Approximate values from a learned model for materials that may not exist (not first-principles results).

Formula	Symmetry	Functional	Result
RhInBi3	R3m	ML-DFT-r2SCAN	root mean square (RMS) electron velocity on the Fermi surface 6.53 ×10⁵ m/s
Zr$_2$Ni$_6$Cu	C2/m, No. 12	ML-DFT-r2SCAN	elastic stiffness constant C$_{12}$ 141 GPa
La$_6$NiPd$_5$	Immm, No. 71	ML-DFT-r2SCAN	solar absorptivity of the opaque material 44.8 %
Sc2HgN	P63/mmc	ML-DFT-r2SCAN	cohesive energy of the solid 4.58 eV per atom
IrTeO$_6$	P2$_1$/c, No. 14	ML-DFT-r2SCAN	d(log moment)/d(log volume) 0.75
Y$_4$V$_4$N$_3$	P$\bar{6}$m2, No. 187	ML-DFT-r2SCAN	average volume per atom 16.5 A^3/atom
VSn$_6$P$_2$O$_{18}$	Pnma, No. 62	ML-r²SCAN+U	T$_{CW}$ 2 K
CuScGeTe$_4$	P2$_1$/c, No. 14	ML-r²SCAN+rVV10	glass limit of κ$_{lat}$ 0.399 W/(m K)